Learned estimates of DFT results for real and hypothetical materials

LiSmPd2P2 (P-3m1); ML-r²SCAN; elastic constant C<sub>44</sub> 40.9 GPa
CrW<sub>3</sub>As<sub>6</sub>O<sub>24</sub> (P1); ML-r²SCAN+U; electron DOS mass m<sub>de</sub> 4.4 m_0